Machine-learning estimates, not calculations

estimated HSE06 gives C on O's site next to interstitial C in beta-Ga2O3 (space group C2/m) a binding energy of the neutral pair of 2.53 eV. ML-estimated HSE06 gives B at a C site next to Ge replacing a Si atom in 3C-SiC a binding energy at E_F = the conduction band's bottom of 0.1 eV.